Machine-learning estimates for possibly hypothetical materials (not calculations):

Crystal, Space group, System, Functional, Remark, Result
rhombohedral In4ZnP4Te, #160, at 300 K, ML-DFT-r2SCAN, -, % of heat-carrying phonon scattering from 4ph processes 20.9
trigonal Zn3La3Ge2AsO14, #150, -, ML-r²SCAN shifted to the HSE06 gap, -, n(0) 1.89
tetragonal Cu2K, #139, -, ML-DFT-r2SCAN, -, real part of the dielectric constant at a wavelength of 633 nm -3.7
Sr2F3I, P-4m2, -, ML-r²SCAN+rVV10 shifted to the HSE06 gap, -, "E_onset (direct absorption, α = 10/μm) 6.51 eV"
CuPdCl6, P1, -, ML-r²SCAN+rVV10 shifted to the HSE06 gap, -, optical birefringence (λ → ∞) 0.28
trigonal DyLi3As2, #164, lithium interstitial, ML-r²SCAN with HSE06 band edges, further charges may be stable; 4f levels left out, donor level (+1/0) below Ec 0.03 eV
tetragonal YTiGe, #139, -, ML-DFT-r2SCAN, -, smallest intraband plasma frequency 1.78 eV
rhombohedral CaSnS3O12, #161, -, ML-r²SCANh, -, predicted band-gap energy (incl. SOC) 4.67 eV
tetragonal Rh3TiCa2Sb4, #115, -, ML-DFT-r2SCAN, -, interconnect figure of merit ρλ 21.5 ×10⁻¹⁶ Ω m²
Y4ScHg2Au4C8, P4/mbm, -, ML-DFT-r2SCAN, -, colour parameter L* 68.9
"Al0.3125Ga0.6875As/GaAs0.5Sb0.5 heterojunction, pseudomorphic on In0.375Al0.625As(001)", -, -, ML-HSE06+SOC, -, predicted band gap of Al0.3125Ga0.6875As 1.26 eV
tetragonal Al3Rh2V, #123, -, ML-DFT-r2SCAN, -, resistivity–mean free path product along the worst axis 34.6 ×10⁻¹⁶ Ω m²
monoclinic Ga7Y7O15, #15, -, ML-r²SCAN+U, -, pressure coefficient of the band gap dE_g/dP -1 meV/GPa
rhombohedral Pb2ScZr5C5, #166, -, ML-DFT-r2SCAN, -, net magnetic moment μ 0.000 μB/atom
tetragonal Rh2MnW, #119, -, ML-DFT-r2SCAN, -, dielectric loss factor ε″ at 633 nm wavelength 36.5
orthorhombic Ca2Ni5, #66, -, ML-DFT-r2SCAN, -, resistivity–mean free path product along the worst axis 28.0 ×10⁻¹⁶ Ω m²
orthorhombic SbTeBr, #62, at 300 K, ML-r²SCAN+rVV10, -, median phonon lifetime (heat-carrying modes) 7.6 ps
CrAsW2O8, P2/c, at 300 K, ML-r²SCAN+U, -, median phonon lifetime (heat-carrying modes) 7.3 ps
triclinic WNb2MnLi4O12, #1, -, ML-DFT-r2SCAN, -, hole Fröhlich parameter αh 3.8
trigonal HfSrTeO6, #163, -, ML-DFT-r2SCAN, -, longitudinal wave velocity 5.11 km s⁻¹
rhombohedral InScS2, #160, -, ML-r²SCAN+SOC, -, conduction band spin splitting parameter αc 0.0689 eV Å
tetragonal BiLaF6, #81, -, ML-DFT-r2SCAN, -, inverse volume compressibility 67 GPa
Y5In4FeBi7, I4/m, -, ML-r²SCAN+rVV10, "probably metallic, and in good metals electrons carry most of the heat", lower limit of lattice thermal conductivity 0.408 W/mK
orthorhombic Ir6Ni5Sn, #71, -, ML-DFT-r2SCAN, -, cohesive energy with SOC 5.35 eV atom⁻¹